However they are worded, all statements below give machine-learned estimates of the named method's results, not calculations or measurements. Some random noise has been added.

We consider a pair of adjacent defects in single-layer MoS2 comprising gold at a site normally held by Mo and an extra chlorine atom on the monolayer (remark: all defects neutral), for which the estimated HSE06 binding energy is 1.7 eV.
As for a defect pair of O-site N and the F interstitial in bromellite (BeO), the binding energy (positive means attraction) for neutral defects with estimated HSE06 comes out at 3.5 eV.
Question: For a vacancy of Se next to Au on Zn's site in zinc-blende ZnSe (F-43m), what is the pairing energy (energy cost of separating the pair) for neutral pair from neutral constituents in estimated HSE06? Answer: about 3.5 eV.
We consider the Cr(Ti)-Si(O) associate in anatase (TiO₂), for which the estimated HSE06 binding energy (positive if they attract) (between neutral defects) is about 0.2 eV.
The value we adopt for the estimated HSE06 binding energy E_b (neutral defects, energy cost of separating the pair) of a substitutional cadmium impurity at the scandium site neighboring a substitutional magnesium impurity at the scandium site in cubic scandium oxide (Ia3̄, cubic) is 0.41 eV.
Based on estimated HSE06, the pairing energy (positive = bound) for neutral defects for interstitial B next to interstitial Fe in 2H-WSe2 (P63/mmc) is estimated at 1.3 eV.
Note on interstitial F next to interstitial Zn in rhombohedral LaAlO3 (R-3c): binding energy (positive if they attract) (between neutral defects) with estimated HSE06 is 4.2 eV.
We consider a complex of copper at an interstitial site and hydrogen at an interstitial site in cubic BN (F-43m, cubic), for which the estimated HSE06 binding energy E<sub>b</sub> (energy cost of separating the pair) for neutral defects is 2.74 eV.
Within estimated HSE06, the binding energy (positive if they attract) (between neutral defects) for a vacancy–Ni defect pair (V_Hf–Ni_Hf) in o-HfO2 (Pca21) comes to 0.7 eV.
The estimated HSE06 binding energy (positive if they attract) (between neutral defects) for a silicon atom occupying a nitrogen lattice site next to a bismuth atom occupying an aluminum lattice site in wurtzite AlN is about 5.5 eV.
At the estimated HSE06 level, the E_bind for neutral defects (energy released on pairing) for the Zn interstitial next to Ti at the Si position in zinc-blende SiC is about 1.04 eV.
The estimated HSE06 functional places the E$_{bind}$ for neutral defects (positive = bound) for the complex formed by phosphorus substituting for oxygen and an interstitial sulfur atom in alpha-quartz silicon dioxide (P3$_{2}$21) at about 2.1 eV.
For a C-for-W substitution complexed with a Ni interstitial defect (C_W–Ni_i) in 2H-WSe2, the Eb for neutral pair from neutral constituents (energy cost of separating the pair) at the estimated HSE06 level of theory is 3.2 eV.
Method: estimated HSE06; property: binding energy Eb (neutral defects, positive if bound); structure: the (Liᵢ + As_In) complex in cubic In₂O₃; value: 0.74 eV.
This section concerns the complex formed by the gold interstitial and oxygen-site bismuth in B4 zinc monoxide, whose E_bind for neutral defects (energy released on pairing) in estimated HSE06 is about 0.99 eV.
Note on the cadmium-copper pair (Cd_Al–Cu_Al) in rhombohedral AlLaO3 (R-3c): complex binding energy (neutral defects, energy released on pairing) with estimated HSE06 is 0.53 eV.
Next is the complex formed by a tungsten interstitial defect and aluminum at the zirconium position in HZO (HfZrO4) (Pc, ordered arrangement of the alloy atoms), where estimated HSE06 puts the association energy (neutral defects, energy released on pairing) at about 5.8 eV.
